Estimated by a model fitted to DFT

compound; functional; remark; work of separation [J/m²]
film of tetragonal Nb5Ge3(110) on cubic Sc3InN(110); ML-predicted r2SCAN+rVV10; -; 2.5
film of tetragonal Mo3B2(201) on cubic VH2(110); ML-predicted r2SCAN+rVV10; -; 3.71
Pm-3m ThTe(111) on Fm-3m Na2Se(111); ML-predicted r2SCAN+rVV10; this method failed a lab check: work of separation; 0.62
Cr(110) deposited on HfGeO4(112); ML-predicted r2SCAN+rVV10; this method failed a lab check: a work of adhesion's change between two substrates; 2.78
F-43m NiMnSb(111) on R-3m PdCoO2(01-12); ML-predicted r2SCAN+rVV10; -; 2.95
Fm-3m PtSn2(111) on Fm-3m ScB12(111); ML-predicted r2SCAN+rVV10; -; 1.8
film of cubic Al(110) on cubic SrF2(111); ML-predicted r2SCAN+rVV10; this method failed a lab check: work of separation; 0.44
Fm-3m Au(111) on P63/mmc C(0001); ML-predicted r2SCAN+rVV10; -; 0.47
film of hexagonal MoP(10-11) on monoclinic MgGeO3(110); ML-predicted r2SCAN+rVV10; this method failed a lab check: work of separation; 1.23
film of cubic Nb(111) on orthorhombic BaCu2Se2(001); ML-predicted r2SCAN+rVV10; this method failed a lab check: work of separation; 3.27
Ba(110) on LiYF4(112) (scheelite structure); ML-predicted r2SCAN+rVV10; this method failed a lab check: a work of adhesion's change between two substrates; 0.48
film of orthorhombic PdSi(101) on hexagonal PdTe(10-10); ML-predicted r2SCAN+rVV10; -; 1.22
film of W(100) [Im-3m] on hexagonal Mo2GaC(0001); ML-predicted r2SCAN+rVV10; -; 5.78
film of cubic SrMg(110) on TiSi2(010) [Fddd]; ML-predicted r2SCAN+rVV10; -; 1.81
film of tetragonal CuAlS2(101) on tetragonal InGaP2(100) [zincblende (110)]; ML-predicted r2SCAN+rVV10; -; 0.94
Fm-3m Pt(110) on P3221 SiO2(10-10); ML-predicted r2SCAN+rVV10; this method failed a lab check: work of separation; 2.32
film of orthorhombic NiB(110) on cubic Y2C3(110); ML-predicted r2SCAN+rVV10; -; 3.27
Os(0001) on YVO4(110) (zircon structure); ML-predicted r2SCAN+rVV10; this method failed a lab check: a work of adhesion's change between two substrates; 1.08
film of tetragonal Zr3Ge(100) on tetragonal CoPt(001); ML-predicted r2SCAN+rVV10; -; 4.53
film of tetragonal In(001) on rhombohedral AlF3(10-14); ML-predicted r2SCAN+rVV10; this method failed a lab check: work of separation; 0.21
film of cubic Au(100) on rhombohedral Ba3As2O8(0001); ML-predicted r2SCAN+rVV10; this method failed a lab check: work of separation; 0.48
film of orthorhombic ZrGe(001) on cubic La(100); ML-predicted r2SCAN+rVV10; -; 2.31
film of hexagonal PtSb(10-11) on tetragonal ZrSiSe(001); ML-predicted r2SCAN+rVV10; -; 0.8
film of tetragonal CoSn2(100) on rhombohedral Bi(0001); ML-predicted r2SCAN+rVV10; -; 0.67